compound, symmetry, theory, result
Ag8Zn3Ru4VF28, P-1, ML-r2SCANh, largest atomic magnetic moment 1.15 μ_B
Hf4C2BiGa, P-6m2, ML-DFT (r2SCAN), ρλ along the worst axis 67 ×10⁻¹⁶ Ω m²
KLiPaP3, Cmcm, ML-r2SCAN+rVV10, magnetization M 0.000 μB/atom
BaCaRhAl, R3m, ML-r2SCAN+rVV10, rms Fermi velocity ⟨v_F²⟩^(1/2) 4.06 ×10⁵ m/s